Predictions of a model fitted to DFT

[ML-r2SCAN] PdZrO3 (#123): C66 = 94.3 GPa
[ML-r2SCAN] PdBi3 (#15): C66 = 14.2 GPa
[ML-r2SCAN] Hf2Sc4Ta5N10 (#1): C66 = 180.5 GPa
[ML-r²SCAN+U] Sr2CrO3Cl (#129): C66 = 89.1 GPa